Calculated results with some random noise added

4H-SiC, C self-interstitial neighboring a H interstitial; approximate DFT-HSE06; binding energy (> 0 is attractive) for Cᵢ× + Hᵢ• → (Cᵢ-Hᵢ)• 2.83 eV
monoclinic HfO₂, Al replacing Hf neighboring a Cu interstitial; approximate DFT-HSE06; (1+/2+) thermodynamic transition level above the valence band edge 0.77 eV
GaN, Li replacing Ga neighboring O replacing N; approximate DFT-HSE06; (0/1+) thermodynamic transition level above the valence band edge 0.1 eV
ZnO, Sn replacing Zn neighboring a Zn monovacancy; approximate DFT-HSE06; binding energy (> 0 is attractive) for Sn_{Zn}•• + V_{Zn}× → (Sn_{Zn}-V_{Zn})•• 0.97 eV
monoclinic ZrO₂ in P2₁/c, La replacing Zr neighboring Y replacing Zr; approximate DFT-HSE06; (2-/0) thermodynamic transition level above the valence band edge 1.76 eV
diamond (C), vacancy neighboring a vacancy; approximate DFT-HSE06; (1+/2+) thermodynamic transition level above the valence band edge 0.31 eV
2H-MoS₂, N replacing S; approximate DFT-HSE06; (1-/0) thermodynamic transition level above the valence band edge -0.38 eV
GeO₂ in P4₂/mnm, V_{O}-mediated C_{O} diffusion, rutile, q=0, unpaired electrons: 2; approximate DFT-r2SCAN (remark: In HSE06 the form with 0 unpaired electrons is 0.08 eV lower, and its own barrier is 2.84 eV); energy barrier for three-dimensional migration 2.59 eV
Rh, V_{Rh}-mediated Ga_{Rh} diffusion; approximate DFT-r2SCAN; energy barrier for three-dimensional migration 1.55 eV
ZnSe, migration of the Ti interstitial, q=+1, unpaired electrons: 3; approximate DFT-r2SCAN (remark: The search reached its limit of time before it had tried every likely hop, so a lower path is likelier than usual; If the spin changes on the way, to 1 unpaired electrons, the barrier in r2SCAN could be as low as 1.28 eV); energy barrier for three-dimensional migration 1.49 eV
InGaZnO₄ in P2/m, Si replacing Ga neighboring a Ga monovacancy, an ordered alloy; approximate DFT-HSE06 (remark: Si_Ga–v_Ga can rearrange into a lower defect; the host may rearrange around v_Ga(0); v_Ga can rearrange into a lower defect); binding energy (> 0 is attractive) for EF = Ev + Eg/2 1 eV
β-Si₃N₄ in P6₃/m, C replacing Si neighboring Mg replacing Si; approximate DFT-HSE06; (1-/0) thermodynamic transition level above the valence band edge 2.45 eV
theta-Al₂O₃, Al monovacancy neighboring a H interstitial; approximate DFT-HSE06; (2-/1-) thermodynamic transition level below the conduction band edge 4.88 eV
BeO in P6₃mc, migration of the Ni interstitial, wurtzite, q=0; approximate DFT-HSE06; Em in the (0 0 1) plane 0.42 eV
alpha-quartz SiO2 in P3221, interstitial H next to interstitial O; approximate DFT-HSE06; binding energy (> 0 is attractive) for Hᵢ• + Oᵢ× → (Hᵢ-Oᵢ)• 0.14 eV
HfZrO₄ in Pc, Ga replacing Hf neighboring Si replacing Hf, an ordered alloy; approximate DFT-HSE06 (remark: some electrons of Ga_Hf–Si_Hf(-3) may be the host's own; some electrons of Si_Hf(-2) may be the host's own); binding energy (> 0 is attractive) for Ga_{Hf}′ + Si_{Hf}′′ → (Ga_{Hf}-Si_{Hf})′′′ 0.27 eV
NiSi in Pnma, V_{Ni}-mediated Zn_{Ni} diffusion, orthorhombic; approximate DFT-r2SCAN; [0 1 0] migration barrier 2.35 eV
GaP, Mg replacing Ga neighboring Zn replacing Ga; approximate DFT-HSE06; binding energy (> 0 is attractive) for neutral defects 0.45 eV
diamond cubic Si in Fd-3m, Ge on Si's site next to interstitial Fe; approximate DFT-HSE06; binding energy (> 0 is attractive) for Ge_{Si}× + Feᵢ× → (Ge_{Si}-Feᵢ)× -0.29 eV
SrTiO₃ in I4/mcm, migration of the Li interstitial, tetragonal, q=+1; approximate DFT-r2SCAN; energy barrier for three-dimensional migration 0.9 eV
Ge in Fd-3m, Si migration by the interstitial mechanism, diamond-cubic, charge 0; approximate DFT-r2SCAN; energy barrier for three-dimensional migration 0.9 eV
cuprite (Cu₂O), Na replacing Cu neighboring a H interstitial; approximate DFT-HSE06; (0/1+) thermodynamic transition level below the conduction band edge 1.37 eV
Y₂O₃ in Ia3̄, migration of the Hf interstitial, bixbyite, q=+4; approximate DFT-r2SCAN (remark: r2SCAN's barrier changed by -0.49 eV from the smaller supercell to the larger, so it may not be converged in the cell's size; In r2SCAN a form with the displaced host atom further from the guest, or the host further rearranged, lies up to 0.4 eV below the lowest compact form); energy barrier for three-dimensional migration 1.97 eV
beta-Ga₂O₃ in C2/m, Be replacing Ga neighboring C replacing O; approximate DFT-HSE06; (2-/1-) thermodynamic transition level above the valence band edge 4.19 eV
CoSi₂ in Fm3̄m, V_{Co}-mediated In_{Co} diffusion, fluorite-type; approximate DFT-r2SCAN; energy barrier for three-dimensional migration 3.5 eV
2H-WSe₂ in P6₃/mmc, O replacing Se neighboring a W monovacancy; approximate DFT-HSE06; binding energy (> 0 is attractive) for O_{Se}× + V_{W}′′′ → (O_{Se}-V_{W})′′′ 0.68 eV
cubic BAs, C replacing As neighboring a B monovacancy; approximate DFT-HSE06; (2-/1-) thermodynamic transition level above the valence band edge 0.35 eV
In₂O₃ in Ia3̄, migration of the Cu interstitial, bixbyite, q=+1; approximate DFT-r2SCAN; energy barrier for three-dimensional migration 0.66 eV
zinc-blende GaAs in F-43m, Si on As's site next to Si on As's site; approximate DFT-HSE06; binding energy (> 0 is attractive) for Si_{As}′ + Si_{As}′ + 2 h⁺ → (Si_{As}-Si_{As})× -0.2 eV
InP, Cd replacing In neighboring an In monovacancy; approximate DFT-HSE06 (remark: Cd_In–v_In(0) can rearrange into a lower defect; the host may rearrange around Cd_In–v_In(0); Cd_In–v_In can rearrange into a lower defect); (3-/0) thermodynamic transition level above the valence band edge 1.27 eV
CuAu-I ordered InGaAs₂ in P4̄m2, S replacing As neighboring S replacing As, an ordered alloy; approximate DFT-HSE06; binding energy (> 0 is attractive) for neutral defects -0.37 eV
cubic Sc₂O₃ in Ia3̄, Al replacing Sc neighboring N replacing O; approximate DFT-HSE06; binding energy (> 0 is attractive) for Al_{Sc}× + N_{O}•••• → (Al_{Sc}-N_{O})•••• 0.83 eV